Read every value below as a machine-learned estimate of what the stated method would give, not as a calculation or measurement. Some random noise has been added.

For the relaxed work of separation (cost per unit area of detaching the film, with the impurity on the more favourable face) of Na(110) deposited over 1.3e15 Si atoms per square centimetre on TiO2-terminated SrTiO₃(001) (remark: this method failed a lab check: a work of adhesion's change between two substrates), ML-predicted r2SCAN+rVV10 yields 0.9 J m-2.
The value we adopt for the ML-predicted r2SCAN relaxed work of separation of the Ir(111)/OsB₂(110) interface after the addition of a sheet density of 1.2e15 H atoms per cm² (remark: not checked against measurements) is 1.1 J m-2.
The ML-predicted r2SCAN+rVV10 functional places the work of separation (relaxed separated slabs minus the joined interface, per unit area, with the impurity on its preferred side) for NbC(110) coated with Cu(001), with 3/4 ML of F at the boundary (remark: this method has passed no lab check, and failed one on pairs that react) at about 1.17 J m-2.
Q: What is the ML-predicted r2SCAN+rVV10 relaxed work of separation (cost per unit area of detaching the film, with the impurity on the more favourable face) for the Ag(111)/TaN-terminated Ta₂N(-12-11) stack with 2.9 atoms/nm² of S between the layers (remark: this method has passed no lab check, and failed one on pairs that react)? A: about 1.4 J m-2.
As for the interface between Au(001) and NaF(001) containing 5.7 atoms/nm² of H (remark: not checked against measurements), the relaxed separation work (lower of the values for leaving the impurity on the film or on the substrate) with ML-predicted r2SCAN comes out at 0.1 J m-2.
In the ML-predicted r2SCAN+rVV10 description of an overlayer of Sc(0001) on TaN-terminated Ta₂N(11-21) with F impurities at 4.9e14 cm⁻² at the buried interface (remark: this method has passed no lab check, and failed one on pairs that react), the relaxed work of separation is 2.86 J m-2.
